Surrogate-model predictions

ML-r²SCAN+rVV10 gives Na(110) on a GaSb(110) substrate (remark: this method failed a lab check: work of separation) a work of separation per unit area of 0.99 J/m². ML-r²SCAN+rVV10 predicts that Rb2PtC2(10-10) on a CaI2(0001) substrate has a work of separation per unit area of 0.17 J/m². ML-r²SCAN+rVV10 gives NiSi2(110) on a Nb(110) substrate a work of separation per unit area of 3.99 J/m². ML-r²SCAN+rVV10 gives Pt(111) on Nb-ended NbB2(0001) (aluminium diboride structure) (remark: this method has passed no lab check, and failed one on pairs that react) an interface separation energy of 6.14 J/m². ML-r²SCAN+rVV10 predicts that Ca3PN(110) on a cubic LaAlO3(110) substrate has a work of separation per unit area of 0.94 J/m². ML-r²SCAN+rVV10 gives I41/amd Sn(110) on Fm-3m LaSb(100) a work of separation per unit area of 0.99 J/m². ML-r²SCAN+rVV10 gives Pm-3m ZrRu(110) on Fm-3m HfN(100) a work of separation per unit area of 3.19 J/m². ML-r²SCAN+rVV10 predicts that Pm-3m NbIr3(111) on Fd-3m YPt2(111) has a work of separation per unit area of 4.42 J/m². ML-r²SCAN+rVV10 predicts that TiSi2(010) [Cmcm] on a SmSF(001) substrate (remark: this method failed a lab check: work of separation) has a work of separation per unit area of 1.65 J/m². ML-r²SCAN+rVV10 gives AgScO2(01-12) on a KBr(100) substrate a work of separation per unit area of 0.41 J/m². ML-r²SCAN+rVV10 predicts that P-6m2 WC(10-10) on C2/m NbAs2(001) has a work of separation per unit area of 3.55 J/m². ML-r²SCAN+rVV10 gives Ni3Ge(111) on a TiAl(101) substrate a work of separation per unit area of 4.01 J/m². ML-r²SCAN+rVV10 predicts that In(001) on an orthorhombic perovskite BaTiO3(010) substrate (remark: this method failed a lab check: work of separation) has a work of separation per unit area of 0.64 J/m². ML-r²SCAN+rVV10 predicts that Fm-3m YB12(111) on Pm-3m NdHg(111) has a work of separation per unit area of 3.64 J/m². ML-r²SCAN+rVV10 predicts that Nb2AlC(0001) on a KCuO2(010) substrate (remark: this method failed a lab check: work of separation) has a work of separation per unit area of 0.4 J/m². ML-r²SCAN+rVV10 predicts that PdCoO2(0001) on a NiSi2(111) substrate has a work of separation per unit area of 4.9 J/m². ML-r²SCAN+rVV10 predicts that Pd(111) on a HfS3(001) substrate (remark: this method failed a lab check: work of separation) has a work of separation per unit area of 1.28 J/m². ML-r²SCAN+rVV10 predicts that YN(100) on a Si3Ge(110) [diamond structure (100)] substrate has a work of separation per unit area of 1.6 J/m². ML-r²SCAN+rVV10 predicts that ZrSi(001) on a Ca4P2O(101) substrate (remark: this method failed a lab check: work of separation) has a work of separation per unit area of 1.23 J/m². ML-r²SCAN+rVV10 predicts that Th(111) on a PbSe(100) substrate (remark: this method failed a lab check: work of separation) has a work of separation per unit area of 1.93 J/m². ML-r²SCAN+rVV10 predicts that Rh2P(110) on a TaN(10-10) [P-6m2] substrate has a work of separation per unit area of 2.11 J/m². ML-r²SCAN+rVV10 predicts that R-3m PdCoO2(0001) on I4/mcm Pt3Ge(101) has a work of separation per unit area of 4.36 J/m². ML-r²SCAN+rVV10 predicts that Pt(111) on top of TiAl-terminated Ti3AlN(001) (remark: this method has passed no lab check, and failed one on pairs that react) has an interface separation energy of 4.99 J/m². ML-r²SCAN+rVV10 predicts that Ca2Ge(001) on a KF(100) substrate has a work of separation per unit area of 0.38 J/m².